Estimated by a model fitted to DFT

* diamond-cubic Ge (Fd-3m), Pd on Ge's site next to S on Ge's site: estimated HSE (remark: shallow levels aren't counted) transition level ε(0/1−) measured from the VBM 0.72 eV
* monoclinic zirconia (No. 14), Sr atom occupying a Zr lattice site next to a Cu atom occupying a Zr lattice site: surrogate HSE binding energy of the complex for Fermi level at the conduction band minimum (energy cost of separating the pair) -0.67 eV
* alpha-quartz silica, Cr at an interstitial site next to an As atom occupying a Si lattice site: ML-predicted HSE binding energy of the complex for As_Si¹⁻ + Crᵢ¹⁺ ⇌ (As_Si-Crᵢ)⁰ (energy cost of separating the pair) 2.45 eV
* diamond (carbon), Se on a lattice site next to Be on a lattice site: estimated HSE binding energy of the complex for Be_C²⁻ + Se_C²⁺ ⇌ (Be_C-Se_C)⁰ (energy cost of separating the pair) 5.42 eV